formula  space group  functional  reflectance at a wavelength of 550 nm [%]
Mn9Ni4Ge  I4/mcm, no. 140  ML-r²SCAN  54.2
Sr3Ni4In7  C2/m, no. 12  ML-r²SCAN  59.6
Y4Ta2TlInS7  R32, no. 155  ML-r²SCAN  32.9
Mo2InN  R-3m, no. 166  ML-r²SCAN  55.0